None of the values below was calculated or measured; each is a machine-learned estimate of what the named method would yield. Some random noise has been added.

For reference, the ML-estimated DFT-r2SCAN best-site segregation energy (interface minus semiconductor interior) for Zr5Si3 on Si(111) with an interstitial W atom at the interface (remark: an idealized interface) is -3.89 eV.
For Sb substituting for Ge complexed with Hf substituting for Si in zinc-blende Si0.5Ge0.5 (F-43m, cubic, an ordered alloy), ML-estimated DFT-HSE06 gives the binding energy (neutral pair from neutral constituents, positive if bound) as about 1.14 eV.
With exchange and correlation described by ML-estimated r²SCAN+rVV10, the relaxed separation energy per unit area for Sn(100) deposited over H at a dose of 2.9e14 cm^-2 on rhombohedral trifluoride-structured AlF3(11-20) (remark: this method failed a lab check: a work of adhesion's change between two substrates) is 0.3 J m-2.
As for orthorhombic perovskite-structured NaTaO3(120) covered first with C impurities at 1.3e15 cm⁻² and then with Pt(001) (remark: not checked against measurements), the interfacial work of separation with ML-estimated DFT-r2SCAN comes out at about 0.30 J m-2.
Modelling the C-on-Si substitution at the interface of Si(001) with an overlayer of Os (hcp) (remark: an idealized interface) with ML-estimated DFT-r2SCAN, one finds that the best-site segregation energy is -1.0 eV.
Modelling a vacancy of Si next to Sc on Si's site in zinc-blende SiGe (F-43m, an ordered alloy) with ML-estimated DFT-HSE06, one finds that the binding energy E$_{b}$ (neutral defects, positive if bound) is 2.6 eV.
Result for a pair made of a missing O atom and a vanadium interstitial in A-La$_{2}$O$_{3}$, ML-estimated DFT-HSE06 level, complex binding energy (neutral defects, > 0 is attractive): 1.5 eV.
The predicted relaxed work of separation for the TiAl(101)-on-X1 oxyorthosilicate-structured La2SiO5(-101) interface carrying C impurities at 9.7e14 cm⁻² (remark: not checked against measurements), using ML-estimated DFT-r2SCAN, is about 0.6 J m-2.
The entry for the complex formed by B incorporated on the Si sublattice and the Co interstitial in 4H-SiC records the ML-estimated DFT-HSE06 binding energy (positive if they attract) (between neutral defects) as 2.8 eV.
The binding energy for neutral defects (> 0 is attractive) for the (H_i–N_Ge) defect complex in germanium, according to ML-estimated DFT-HSE06, is 2.66 eV.
Property: binding energy (positive if they attract) (between neutral defects); system: W on Si's site next to interstitial Cl in diamond cubic Si (Fd-3m); ML-estimated DFT-HSE06 value: 1.16 eV.
Turning to substitutional C on the Ge site at the interface of Pd (fcc) on Ge(001) (remark: an idealized interface), the ML-estimated DFT-r2SCAN best-site segregation energy amounts to -0.5 eV.
We consider an interstitial Mo atom placed at the Ca5Si3-on-Ge(111) interface (remark: an idealized interface), for which the ML-estimated DFT-r2SCAN dopant segregation energy (best interface site relative to the semiconductor interior, negative if the interface is preferred) is -0.87 eV.
The association energy (neutral defects, isolated defects minus complex) that ML-estimated DFT-HSE06 assigns to a defect pair of a carbon interstitial and antimony replacing zinc (Cᵢ–Sb_Zn) in zincblende ZnSe is 2.5 eV.
For a single In3CV defect in Ge (remark: all defects neutral), the total binding energy at the ML-estimated DFT-HSE06 level of theory is 3.0 eV.
ML-estimated DFT-r2SCAN puts the work of separation for La(111) on CrB-structured TaB(111) with Mg at 0.86 monolayer coverage between them (remark: not checked against measurements) at about 2.20 J m-2.
When substitutional Pd on the Ge site next to the Cr interstitial (Pd<sub>Ge</sub>–Cr<sub>i</sub>) in zinc-blende Si<sub>0.5</sub>Ge<sub>0.5</sub> (F-43m, ordered arrangement of the alloy atoms) is treated with ML-estimated DFT-HSE06, the binding energy for neutral defects (isolated defects minus complex) is 2.0 eV.
Within the ML-estimated DFT-r2SCAN approximation, the energy of segregation (dopant at the optimal interface site minus dopant in the semiconductor) for interstitial S in the interfacial region of NiGe (MnP type)/SiGe(001) (remark: an idealized interface) takes the value -2.6 eV.
